1. Ca$_3$Co$_4$Ge$_4$ (Immm), (103) slab: ML-r²SCAN surface energy 1.05 J/m²
2. Ge$_2$TeO$_6$ (P31m): ML-HSE06 predicted energy band gap 3.41 eV
3. Sc$_5$HfZr$_2$ (Pbam), (122) slab: ML-r²SCAN electron work function 3.56 eV
4. BaCo(CO$_3$)$_2$ (P$\bar{1}$): ML-HSE06 high-frequency dielectric constant 2.91
5. a-Si–Ga–W–Zn–O (14.7 at.% Si, 8.5 at.% Ga, 6.5 at.% W, 4.4 at.% Zn and 65.9 at.% O): ML-r²SCAN (remark: a learned potential made the glass) dielectric constant κ (static) 6.59
6. BTe (Cmc2$_1$): ML-r²SCAN+rVV10 bulk modulus B$_0$ 40.1 GPa
7. amorphous Al60Sn40 oxynitride with 61% N: ML-r²SCAN+rVV10 (remark: a learned potential made the glass) mass density ρ$_m$ 4.79 g cm⁻³
8. PbLa$_2$O$_4$ (R$\bar{3}$m): ML-r²SCAN+rVV10 m$_h$ 1.55 m0
9. GdNiO$_2$ (R$\bar{3}$m): ML-HSE06 predicted energy band gap 2.82 eV
10. Y2SnTe (P63/mmc), (0001) surface: ML-r²SCAN surface energy 1.00 J/m²
11. amorphous Si66Nb29Y5 oxide: ML-r²SCAN (remark: a learned potential made the glass) dielectric constant κ (static) 7.01
12. Na3ZnB5O10 (P2_1/c): ML-r²SCAN (remark: without LO-TO splitting) highest Γ-point phonon frequency 1505 1/cm
13. K$_2$Sn$_2$O$_3$ (P4$_2$/nnm), (113) slab: ML-r²SCAN surface energy 0.50 J/m²
14. Mg2Si2SbP3 (C2): ML-r²SCAN predicted energy band gap 1.33 eV
15. I4/mcm CoSn2(110) on P63/mmc NiSb(0001): ML-r²SCAN+rVV10 (remark: this method failed a lab check) W$_{sep}$ 2.70 J/m²
16. NiB$_2$ (P6/mmm), (10$\bar{1}$2) slab: ML-r²SCAN electron work function 5.06 eV